Ag3Al3GeSe8 (P-4, #81) | ML-HSE06 | predicted bandgap 2.05 eV
Cd(C2H8N2)(C2O4) (C2/m, #12) | ML-r2SCAN+rVV10 and HSE06 | static relative permittivity 4.59